Calculated results with some random noise added

compound & space group & system & functional & remark & result \\
\hline
La2O3 & P-3m1 & interstitial He with charge 0, hexagonal & approximate r2SCAN & The lowest form's or the saddle's largest moves, in the smaller cell and then in HSE06, add up to over 0.8 Å, so HSE06's value is less sure & migration enthalpy (within the (0 0 1) plane) 1.32 eV \\
monoclinic ZrO2 & - & Ti on the Zr sublattice with the Sr_Zr substitutional defect as its nearest neighbour & approximate HSE06 & - & -2/-3 level below the conduction band minimum 1.23 eV \\
α-Al2O3 & - & Y_Al-Zn_Al pair & approximate HSE06 & - & association energy for Y_Al(0) + Zn_Al(+1) → Y_Al–Zn_Al(+1) 0.4 eV \\
4H-SiC & - & one N atom in place of a host C atom with the V_Si defect as its nearest neighbour & approximate HSE06 & N_C–v_Si can rearrange into a lower defect; v_Si can rearrange into a lower defect & equilibrium binding energy at the valence band's top 0.76 eV \\